Surrogate-model predictions

Q: What does surrogate HSE06 give for the nearest-neighbour pair of Hf occupying one Ca site and I on the F sublattice in fluorite CaF2?
A: The charge-neutral pair binding energy is 1.14 eV.

Q: What does ML-estimated HSE06 give for Be on Ga's site next to interstitial Ga in wurtzite GaN (space group P63mc)?
A: The neutral-state association energy is 5.09 eV.

Q: What does ML-estimated HSE06 give for F at a site normally held by O directly beside Ni occupying one Mg site in MgO (space group Fm-3m)?
A: The fixed-charge binding energy (q = +2) is -0.46 eV.

Q: What does surrogate HSE06 give for a vacancy of N next to interstitial O in β-Si3N4?
A: The binding energy (positive if they attract) (v_N(+1) + O_i(-2) → v_N–O_i(-1)) is 4.12 eV.

Q: What does estimated HSE06 give for the nearest-neighbour pair of a single Ga atom replacing Sn and C substituting for Sn in rutile SnO2?
A: The fixed-charge binding energy for C_Sn(+1) + Ga_Sn(+1) → C_Sn–Ga_Sn(+2) is 0.81 eV.

Task: estimate the ML-HSE06 result for a vanadium interstitial defect paired with a Na interstitial defect in 2H-MoS₂.
Answer: binding energy (positive if they attract) (Na_i(+1) + vanadium_i(+1) → Na_i–vanadium_i(+2)) -0.23 eV

Task: estimate the ML-predicted HSE06 result for a complex of substitutional La on the In sublattice and an extra, interstitial As atom in CuAu-I ordered InGaAs2 (space group P-4m2) (an ordered alloy).
Answer: Fermi-level-dependent binding energy at the conduction band's bottom 0.3 eV

Task: estimate the ML-estimated HSE06 result for a H atom at an interstitial site beside an extra, interstitial C atom in zinc-blende InP (space group F-43m).
Answer: binding energy (positive if they attract) (C_i(-1) + H_i(+1) → C_i–H_i(0)) 1.77 eV

Task: estimate the ML-estimated HSE06 result for aluminum at a strontium site paired with substitutional hafnium on the strontium sublattice in tetragonal SrTiO3 (space group I4/mcm).
Answer: binding energy (attraction positive) for Al_Sr(+1) + Hf_Sr(+2) → Al_Sr–Hf_Sr(+3) 0.08 eV

Task: estimate the estimated HSE06 result for Fe on Al's site next to P on N's site in wurtzite AlN.
Answer: charge-conserving binding energy for Fe_Al(0) + P_N(+2) → Fe_Al–P_N(+2) 1.12 eV

Q: What does ML-HSE06 give for a nearest-neighbor pair of interstitial beryllium and bromine replacing a tellurium atom in zinc-blende CdTe?
A: The binding energy in the neutral charge state is 0.4 eV.

Task: estimate the ML-estimated HSE06 result for the 1NN complex of one As atom in place of a host In atom with Li on the Ga sublattice in crystalline InGaZnO4, with Ga and Zn ordered in rows.
Answer: binding energy for all-neutral constituents 4.64 eV

Q: What does ML-HSE06 give for the La-on-Ge substitution adjacent to N substituting for O in α-quartz GeO2 (space group P3121)?
A: The energy lowering upon pairing, La_Ge(0) + N_O(0) → La_Ge–N_O(0) is 1.33 eV.

Q: What does estimated HSE06 give for Y on Hf's site next to a vacancy of Hf in polar orthorhombic HfO2?
A: The charge-conserving binding energy for Y_Hf(-1) + v_Hf(-2) → Y_Hf–v_Hf(-3) is -0.05 eV.

Task: estimate the ML-estimated HSE06 result for the nearest-neighbour configuration of Fe substituting for Be and the Sb_Be substitutional defect in alpha-BeO.
Answer: binding energy (positive if they attract) (Fe_Be(+1) + Sb_Be(+3) → Fe_Be–Sb_Be(+4)) -2.19 eV

Q: What does estimated HSE06 give for the nearest-neighbour configuration of one Li atom in an interstitial position and the Sc-on-Si substitution in α-quartz SiO2?
A: The binding energy (positive if they attract) (Fermi level at mid-gap) is 1.39 eV.

Task: estimate the ML-predicted HSE06 result for the 1NN complex of the Pd_C substitutional defect with an extra F atom between lattice sites in cubic diamond (C).
Answer: binding energy of the pair in charge state -1 1.33 eV

Q: What does ML-predicted HSE06 give for Sn at a site normally held by Ge and a single Mn atom replacing Ge side by side in diamond-cubic Ge (space group Fd-3m)?
A: The binding energy (Fermi level at mid-gap) is 0.12 eV.

Task: estimate the ML-predicted HSE06 result for the nearest-neighbour configuration of F substituting for S and Nb occupying one W site in 2H-WS2.
Answer: binding energy (positive if they attract) (between neutral defects) 1.61 eV

Q: What does estimated HSE06 give for a complex of C at a Se site and Si on the Se site in zinc-blende ZnSe (space group F-43m)?
A: The charge-conserving binding energy for C_Se(-1) + Si_Se(0) → C_Se–Si_Se(-1) is 0.9 eV.

Q: What does ML-predicted HSE06 give for the As_O-O_N complex in orthorhombic Si2N2O?
A: The energy lowering upon pairing, As_O(+1) + O_N(+1) → As_O–O_N(+2) is -0.24 eV.

Task: estimate the estimated HSE06 result for a Ni interstitial beside S at a P site in cubic GaP.
Answer: stabilization energy of the pair in S_P(+1) + Ni_i(+1) → S_P–Ni_i(+2) -0.48 eV

Task: estimate the ML-estimated HSE06 result for the Ta_W-Ta_W pair in 2H-WSe2 (space group P63/mmc).
Answer: binding energy (positive if they attract) (between neutral defects) -0.15 eV

Task: estimate the ML-estimated HSE06 result for the Ag_Si-S_Si pair in diamond cubic Si (space group Fd-3m).
Answer: association energy for Ag_Si(0) + S_Si(+1) → Ag_Si–S_Si(+1) 1.94 eV

Q: What does estimated HSE06 give for a complex of a Ta_Al substitution and an extra, interstitial Co atom in theta-Al2O3 (space group C2/m)?
A: The binding energy (positive if they attract) (Ta_Al(+2) + Co_i(+2) → Ta_Al–Co_i(+4)) is -1.78 eV.

Q: What does ML-predicted HSE06 give for As on Ga's site next to interstitial Li in zinc-blende GaAs?
A: The charge-conserving binding energy for As_Ga(0) + Li_i(+1) + 2 e⁻ → As_Ga–Li_i(-1) is 0.37 eV.

Task: estimate the ML-estimated HSE06 result for substitutional Ta on the Zr sublattice paired with a Ni atom at an interstitial site in monoclinic ZrO2.
Answer: binding energy for Ta_Zr(0) + Ni_i(0) → Ta_Zr–Ni_i(0) 0.34 eV

Task: estimate the ML-HSE06 result for the F_As-Zr_B complex in cubic BAs (space group F-43m).
Answer: binding energy of the pair in charge state -1 2.96 eV

Q: What does ML-estimated HSE06 give for a nearest-neighbor pair of strontium replacing a zinc atom and a Hf_Zn substitution in wurtzite ZnO (space group P63mc)?
A: The binding energy with the Fermi level at the conduction band's bottom is 0.1 eV.

Q: What does ML-HSE06 give for silicon substituting for oxygen paired with a V_O vacancy in ceria (CeO2) (space group Fm-3m)?
A: The binding energy for Si_O(+6) + v_O(+2) → Si_O–v_O(+8) is -1.18 eV.

Task: estimate the ML-estimated HSE06 result for interstitial Li immediately neighbouring P at a site normally held by Ti in anatase TiO2 (space group I41/amd).
Answer: binding energy associated with P_Ti(+1) + Li_i(+1) → P_Ti–Li_i(+2) 0.22 eV

Task: estimate the surrogate HSE06 result for a single Cd atom replacing La directly beside Ti at a site normally held by La in rhombohedral LaAlO3 (space group R-3c).
Answer: association energy for Cd_La(-1) + Ti_La(-1) → Cd_La–Ti_La(-2) 0.03 eV